Surrogate-model predictions

- monoclinic HfO2 (P21/c), S on O's site next to interstitial Co: ML-estimated HSE (remark: shallow levels aren't counted) transition level above valence band (-1/-2) 5.64 eV